Estimated by a model fitted to DFT

At the ML-estimated HSE06 level, substitutional Zn on the Ga site and substitutional Na on the Ga site on neighbouring sites in CuAu-type InGaAs2 (an ordered alloy) shows an association energy for Na_Ga(-2) + Zn_Ga(-1) → Na_Ga–Zn_Ga(-3) of -0.6 eV.

According to ML-predicted HSE06, Si occupying one Ga site directly beside one Y atom in place of a host Ga atom in beta-Ga2O3 (space group C2/m) has an equilibrium binding energy at mid-gap of 0.1 eV.

At the ML-estimated HSE06 level, a Sc_Hf substitution paired with an extra, interstitial iron atom in monoclinic HfO2 shows a binding energy (positive if they attract) (Sc_Hf(-1) + Fe_i(+4) → Sc_Hf–Fe_i(+3)) of 1.48 eV.

At the ML-estimated HSE06 level, As substituting for N and N at an interstitial site on neighbouring sites in wurtzite AlN shows a complex binding energy for total charge 0 of 0.61 eV.

According to ML-predicted HSE06, substitutional Sn on the Si site in the first coordination shell of the Mn interstitial in diamond cubic Si has a complex binding energy for total charge +1 of 0.17 eV.

At the ML-HSE06 level, a vacant O site and the W-on-Ge substitution on neighbouring sites in rutile GeO2 (space group P42/mnm) shows a complex binding energy, W_Ge(+2) + v_O(+2) → W_Ge–v_O(+4) of -1.47 eV.

At the surrogate HSE06 level, substitutional Hf on the Zr sublattice beside substitutional Ba on the Zr sublattice in monoclinic ZrO2 shows a complex binding energy with E_F at the conduction band's bottom of 0.03 eV.

According to estimated HSE06, Cl on the O site next to a Fe_i interstitial in α-Al2O3 has a binding energy (positive if they attract) (Cl_O(-1) + Fe_i(0) → Cl_O–Fe_i(-1)) of 0.78 eV.

According to ML-predicted HSE06, Ti on the Mg site next to a vanadium interstitial in rocksalt magnesium oxide has a complex binding energy for Ti_{Mg}⁰ + vanadiumᵢ⁰ -> (Ti_{Mg}-vanadiumᵢ)⁰ (isolated defects minus complex) of 0.92 eV.

At the ML-HSE06 level, Br on O's site next to O on In's site in bixbyite In2O3 (space group Ia-3) shows a Fermi-level-dependent binding energy at the host's own trapped hole's level of 0.2 eV.

According to ML-predicted HSE06, the first-neighbour pair formed by substitutional Mg on the Si site and a single Sb atom replacing C in 4H-SiC (space group P63mc) has a binding energy of the pair in charge state +2 of 1.75 eV.

At the ML-HSE06 level, the Al_Si-N_O pair in alpha-quartz SiO2 shows a pair binding energy at total charge -1 of -0.15 eV.

According to surrogate HSE06, Si substituting for Sb and Ag at a site normally held by Ga on neighbouring sites in zinc-blende GaSb (space group F-43m) has an energy gain upon Ag_Ga(0) + Si_Sb(-1) + h⁺ → Ag_Ga–Si_Sb(0) of 0.18 eV.

At the surrogate HSE06 level, the Co_i defect as a nearest neighbour of a single P atom replacing Zr in HfZrO4 (space group Pc) (an ordered alloy) shows a binding energy (positive if they attract) (P_Zr(-3) + Co_i(0) → P_Zr–Co_i(-3)) of 1.59 eV.